BiInO3 (space group P-3) was studied in ML-r²SCANh, where its high-frequency dielectric constant equals 4.50. CoHfF6 (space group R-3m) was studied in ML-r²SCAN+U, where its bulk modulus equals 36.7 GPa. Within ML-r2SCAN, a neutral copper monovacancy in SrCu<sub>2</sub>Sb<sub>2</sub> (space group I4/mmm) (copper chemical potential at its upper limit) is found to have a defect formation energy of -0.18 eV. Within ML-r²SCAN+rVV10, the (100) facet of KTaN<sub>2</sub> (space group Pna2<sub>1</sub>) is found to have an IP of 3.07 eV. tetragonal silver gallium sulfide (101) on monoclinic lanthanum oxyorthosilicate (100) was studied in ML-r²SCAN+rVV10 with HSE06 band edges, where its VBO (AgGaS<sub>2</sub> − La<sub>2</sub>SiO<sub>5</sub>) equals 1.61 eV. a film of cubic niobium carbide (100) on cubic scandium dodecaboride (111) was studied in ML-r²SCAN+rVV10 (remark: this method failed a lab check), where its ideal work of separation (W<sub>sep</sub>) equals 2.98 J/m^2. amorphous Si69B18P13 oxide was studied in ML-r²SCAN+rVV10 (remark: a learned potential made the glass), where its Young modulus equals 54 GPa. Within ML-r2SCAN, the (110) surface of VMn3Pd12 (space group P4/mmm) is found to have a work function φ of 4.55 eV. Within ML-r2SCAN, MgZnCoBi<sub>3</sub>Pt (space group P2/m) is found to have a formation enthalpy of -0.14 eV atom⁻¹. Pb3Ba on amorphous Al2O3 with 7 O/nm² between them was studied in ML-r2SCAN (remark: a learned potential made the glass; this method failed a lab check), where its effective work function (EWF) equals 4.39 eV. Within ML-r²SCAN with HSE06 band edges, a sodium-for-calcium substitution in calcium metasilicate (space group P-1) (under the most favorable growth conditions for the defect) (remark: further charges may be stable) is found to have a defect formation energy with E<sub>F</sub> halfway between the VBM and CBM of -0.15 eV. TbZn<sub>2</sub>Ga<sub>2</sub> (space group I4/mmm) was studied in ML-r2SCAN, where its modulus of rigidity equals 55 GPa. Within ML-r²SCAN+rVV10, a film of orthorhombic CaAg (001) on hexagonal ruthenium (10-11) (remark: this method failed a lab check) is found to have an ideal work of separation (W<sub>sep</sub>) of 2.87 J/m^2. The (010) facet of BiMg<sub>2</sub>ScP<sub>4</sub> (space group Pmn2<sub>1</sub>) was studied in ML-r2SCAN, where its IP equals 5.27 eV. Within ML-r²SCAN+U, InCrTaO6 (space group P42nm) is found to have a hole effective mass m<sub>h</sub>* of 2.67 m₀. Within ML-r²SCAN+rVV10, Ca<sub>4</sub>Cd<sub>2</sub>P<sub>2</sub>Se<sub>3</sub> (space group C2) is found to have an estimated bandgap energy of 1.77 eV.